Properties predicted by machine learning (not calculations).

ML-r2SCAN with HSE06 band edges predicts that a substitutional F impurity at the O site in TiZrCa$_2$Si$_2$O$_{10}$ (space group P-1) (remark: further charges may be stable) has a transition level above valence band (+1/0) of 3.92 eV.
ML-r2SCAN with HSE06 band edges predicts that a substitutional Cl impurity at the O site in strontium tungsten oxide SrWO$_4$ (space group I4$_1$/a) (remark: further charges may be stable) has a transition level above valence band (+1/0) of 3.91 eV.
ML-r2SCAN+rVV10 with HSE06 band edges gives a Cs self-interstitial in CdCsAt$_3$ (space group P6$_3$/mmc) (remark: further charges may be stable) a transition level above valence band (+1/0) of 2.03 eV.
ML-r2SCAN+rVV10 with HSE06 band edges gives a Si vacancy in Si$_2$Se$_3$ (space group C2) (remark: further charges may be stable) a transition level above valence band (+1/0) of 0.26 eV.
ML-r2SCAN with HSE06 band edges gives H at an interstitial site in Zn$_8$Ti$_3$Hf$_2$As$_4$N$_8$ (space group P-1) (remark: further charges may be stable) a transition level above valence band (+1/0) of 0.80 eV.
ML-HSE06 hybrid DFT gives a substitutional Pd impurity at the C site in hafnium aluminum carbide HfAl$_8$C$_7$ (space group R-3m) (remark: further charges may be stable) a transition level above valence band (+1/0) of 0.59 eV.
ML-HSE06 hybrid DFT predicts that a substitutional Si impurity at the B site in Bi$_2$Li$_3$B$_5$H$_{20}$O$_{20}$ (space group P-1) (remark: further charges may be stable) has a transition level above valence band (+1/0) of 4.36 eV.
ML-HSE06 hybrid DFT gives a substitutional Fe impurity at the Mg site in ordered Mg$_{0.125}$Cd$_{0.875}$O (space group P3m1) (remark: further charges may be stable) a transition level above valence band (+1/0) of 1.46 eV.
ML-HSE06 hybrid DFT predicts that Cl on O's site in NbO(AsO4) (space group P4/n) (remark: further charges may be stable) has a transition level above valence band (+1/0) of 3.92 eV.
ML-DD-RSH-CAM gives H at an interstitial site in lutetium vanadium oxide LuVO$_4$ (space group I4$_1$/amd) (remark: further charges may be stable) a transition level above valence band (+1/0) of 3.34 eV.
ML-DD-RSH-CAM gives Mn on Al's site in In3AlO6 (space group R-3) (remark: further charges may be stable) a transition level above valence band (+1/0) of 2.40 eV.
ML-r2SCAN+rVV10 with HSE06 band edges predicts that a substitutional Fe impurity at the Mg site in ordered Mg$_{0.5}$Cd$_{0.5}$Te (space group I-42d) (remark: further charges may be stable) has a transition level above valence band (+1/0) of 0.52 eV.
ML-HSE06 hybrid DFT predicts that Er on La's site in La4Al2O9 (space group P21/c) (remark: further charges may be stable; 4f levels left out) has a transition level above valence band (+1/0) of 0.82 eV.
ML-r2SCAN+rVV10 with HSE06 band edges gives a substitutional Al impurity at the Sn site in barium zinc tin sulfide BaZnSnS$_4$ (space group Fdd2) (remark: further charges may be stable) a transition level above valence band (+1/0) of 0.61 eV.
ML-HSE06 hybrid DFT predicts that a substitutional Ca impurity at the Ge site in wurtzite-derived CdGeN$_2$ (remark: further charges may be stable) has a transition level above valence band (+1/0) of 0.74 eV.
ML-HSE06 hybrid DFT gives Si on Ga's site in Lu3Ga5O12 (space group Ia-3d) (remark: further charges may be stable) a transition level above valence band (+1/0) of 5.32 eV.
ML-r2SCAN with HSE06 band edges gives a substitutional Mo impurity at the As site in MgSiAs$_2$ (space group I-42d) (remark: further charges may be stable) a transition level above valence band (+1/0) of 0.51 eV.
ML-HSE06 hybrid DFT gives H at an interstitial site in potassium sodium molybdenum oxide K$_5$Na$_3$Mo$_4$O$_{16}$ (space group P1) (remark: further charges may be stable) a transition level above valence band (+1/0) of 4.16 eV.
ML-r2SCAN+rVV10 with HSE06 band edges gives an As-on-Ge antisite in Mg$_8$Ge$_7$SiAs$_{12}$P$_4$ (space group P1) (remark: further charges may be stable) a transition level above valence band (+1/0) of 1.19 eV.
ML-r2SCAN with HSE06 band edges predicts that a Fe vacancy in Fe$_3$ZnON$_3$ (space group P1) (remark: further charges may be stable) has a transition level above valence band (+1/0) of 1.01 eV.
ML-r2SCAN with HSE06 band edges predicts that Al on Zn's site in Zn5Al2S8 (space group C2/m) (remark: further charges may be stable) has a transition level above valence band (+1/0) of 3.17 eV.
ML-HSE06 hybrid DFT predicts that Nb on Hf's site in HfS2 (space group R-3m) (remark: further charges may be stable) has a transition level above valence band (+1/0) of 0.98 eV.
ML-r2SCAN with HSE06 band edges predicts that a substitutional Ru impurity at the Mg site in CdMgSi$_2$P$_4$ (space group I-4) (remark: further charges may be stable) has a transition level above valence band (+1/0) of 0.76 eV.
ML-r2SCAN+rVV10 with HSE06 band edges predicts that a Te self-interstitial in zinc gallium telluride ZnGa$_2$Te$_4$ (space group I-4) (remark: further charges may be stable) has a transition level above valence band (+1/0) of 0.45 eV.
ML-r2SCAN with HSE06 band edges predicts that a Ca vacancy in calcium bismuth telluride Ca$_3$Bi$_2$Te$_6$ (space group R-3m) (remark: further charges may be stable) has a transition level above valence band (+1/0) of 0.01 eV.
ML-HSE06 hybrid DFT gives a substitutional Nb impurity at the Sc site in scandium oxide Sc$_2$O$_3$ (space group Ia-3) (remark: further charges may be stable) a transition level above valence band (+1/0) of 4.30 eV.
ML-DD-RSH-CAM predicts that a substitutional F impurity at the Se site in barium selenide BaSe (space group Fm-3m) (remark: further charges may be stable) has a transition level above valence band (+1/0) of 3.33 eV.
ML-DD-RSH-CAM gives a substitutional Sn impurity at the In site in scandium indium telluride Sc$_3$InTe$_6$ (space group R3) (remark: further charges may be stable) a transition level above valence band (+1/0) of 0.46 eV.
ML-HSE06 hybrid DFT predicts that a substitutional Ba impurity at the Cs site in PH$_4$CsF$_2$ (space group Pnma) (remark: further charges may be stable) has a transition level above valence band (+1/0) of 6.84 eV.
ML-r2SCAN with HSE06 band edges gives a substitutional Li impurity at the Br site in C$_{10}$H$_{12}$Br$_4$O (space group P2$_1$) (remark: further charges may be stable) a transition level above valence band (+1/0) of 1.74 eV.
ML-HSE06 hybrid DFT predicts that F on O's site in Gd3SbO3 (space group P-6) (remark: further charges may be stable) has a transition level above valence band (+1/0) of 0.74 eV.
ML-HSE06 hybrid DFT gives a substitutional F impurity at the S site in niobium sulfide NbS$_3$ (space group P-1) (remark: further charges may be stable) a transition level above valence band (+1/0) of 0.33 eV.